Q: What does ML-r²SCAN+rVV10 give for SrO (100) (Fm-3m) deposited on IrF3 (10-11) (R-3c), fit 2 (remark: this method failed a lab check)?
A: The W_sep is 1.78 J m-2.

Q: What does ML-r²SCAN+rVV10 give for TiW (110) (Fd-3m) [bcc (110)] deposited on Ti3B4 (001) (Immm) (remark: this method failed a lab check)?
A: The W_sep is 3.77 J m-2.

Q: What does ML-r²SCAN+rVV10 give for FeCo (110) (Pm-3m) deposited on KBiS2 (10-14) (R-3m) (remark: this method failed a lab check)?
A: The W_sep is 1.54 J m-2.

Q: What does ML-r²SCAN+rVV10 give for Ca2Ga2O5 (010) (Ima2) deposited on ZrO2 (100) (Pca21) (remark: this method failed a lab check)?
A: The W_sep is 2.39 J m-2.